## ZnGe3P8 [Aem2]
ML-r²SCAN+rVV10 results
bulk modulus: 56 GPa

## Ag5F11NaNb2 [Cmm2, no. 35]
ML-GW (G0W0@r²SCAN) results
predicted band gap: 1.1 eV

## CaLaTa4Cu12Ni47 [P-3]
ML-DFT-r2SCAN results
plasma frequency: 2.3 eV

## lithium telluride [Fm-3m, no. 225], (100)-oriented surface
ML-r²SCAN+rVV10 results
surface energy: 0.4 J/m2